Formula  Symmetry  Case  Theory  Remark  Result
Sr2MoO5  P1  O migration by the vacancy mechanism, charge: -2, path: the easiest  ML-r²SCAN on a learned potential's paths  -  migration energy barrier 0.70 eV
C16H38I2Cl4O2  P-1, triclinic  -  ML-r²SCAN+rVV10  -  predicted E_gap 4.23 eV
La3MnGa3  C2/m, monoclinic  -  ML-r2SCAN  -  formation energy from the elements -0.56 eV per atom
rhombohedral Zr3O(0001) grown on orthorhombic antimony trisulfide (100)  -  -  ML-r²SCAN+rVV10  this method failed a lab check  W_sep 3.40 J m-2
FrYZnTe3  Cmcm, orthorhombic  -  ML-r²SCAN+rVV10  -  effective mass of holes 0.45 mₑ
amorphous Ga18Sb20Ge9Si39Te14  -  -  an ML model of a learned potential  -  ρ_mass 4.74 g/cm3
Ti4V7Te4MoO32  P-3, trigonal  -  ML-r²SCAN+U  -  bulk modulus B0 68 GPa
Ba2SrYH9  Pc  -  ML-HSE06  -  predicted E_gap 3.35 eV
yttrium(10-10)/1L bismuth selenide junction  -  -  ML-r²SCAN+rVV10 with HSE06 band edges  this method failed a lab check  n-type barrier height -0.50 eV
(010) GeNb2Mo4S12 surface  Pnnm, orthorhombic  -  ML-r2SCAN  -  surface energy σ 0.12 J m-2
HgCd2ZnSe4  P-4m2  (001) surface  ML-RPBE  -  adsorption energy of atomic hydrogen at the GGA-RPBE level 1.27 eV
(110) C9H7BrAgLa3O2 surface  P-1, triclinic  -  ML-r²SCAN+rVV10  -  surface energy σ 0.51 J m-2
K2TeO4  I4/mmm, tetragonal  -  ML-HSE06  -  predicted E_gap 3.15 eV
tetragonal Y2BiO2(001)/rhombohedral sodium bismuthate (0001) interface  -  -  ML-r²SCAN+rVV10 with HSE06 band edges  this method failed a lab check  n-type barrier height -0.84 eV
Co5B  Cm, monoclinic  -  ML-r2SCAN  -  predicted E_gap 0.00 eV
zinc sulfide (110)/LaIr5 interface  -  -  ML-r2SCAN  -  interfacial energy γ -0.52 J m-2
CrP2 on β-Ga2O3(100)  -  -  ML-r²SCAN with HSE06 band edges  this method failed a lab check  n-type barrier height 1.06 eV
In2AlP3  Cc  P vacancy  ML-DD-RSH-CAM  further charges may be stable  donor level (+1/0) above Ev 1.34 eV
Cd2SeTe(001)/molybdenum mononitride interface  -  -  ML-r²SCAN with HSE06 band edges  this method failed a lab check  n-type barrier height 0.13 eV
(10-12) Tm2TaC3 surface  P-3m1, trigonal  -  ML-r2SCAN  -  surface energy σ 1.28 J m-2
Ca5La2Rh3  Cmc21, orthorhombic  -  ML-r2SCAN  -  shear modulus 16.0 GPa
face-centered cubic rhodium(100)/cubic indium oxide (100) interface  -  -  ML-r²SCAN+rVV10 with HSE06 band edges  this method failed a lab check  n-type barrier height 0.01 eV
C7H5CuAg3O2  Pnma, orthorhombic  -  ML-r²SCAN+rVV10  -  effective mass of holes 2.38 mₑ
Cu3S2  Fdd2, orthorhombic  -  ML-r2SCAN  -  formation energy from the elements -0.21 eV per atom
CaIn2Se4  P4/nbm  -  ML-HSE06  -  predicted E_gap 2.32 eV
Al0.1875Ga0.8125N/Mg0.125Zn0.875O on ZnO(10−10)  -  -  ML-HSE06 + spin-orbit coupling  this method failed a lab check  barrier height for holes going from Al0.1875Ga0.8125N to Mg0.125Zn0.875O 0.00 eV
Sr3HfF10  Cmcm, orthorhombic  -  ML-HSE06  -  predicted E_gap 9.05 eV
ScHf2TaS8  Immm  -  ML-PBE0  -  electronic dielectric constant 7.82
MnPdO4  Pnc2, orthorhombic  -  ML-r²SCAN+U  -  me* 1.09 mₑ
cubic zirconium carbide (100)/rhombohedral LaCuO2(01-12) interface  -  -  ML-r²SCAN+rVV10 with HSE06 band edges  this method failed a lab check  n-type barrier height 1.75 eV
amorphous Ta0.51La0.4Si0.09O2.06  -  -  ML-r2SCAN  a learned potential made the glass  predicted energy gap including band tails 4.01 eV
La2Pb2O7  I41/a, tetragonal  Pb–La antisite pair, charge: 0  ML-r²SCAN+U  -  ΔE for site exchange of a nearby atom pair 1.62 eV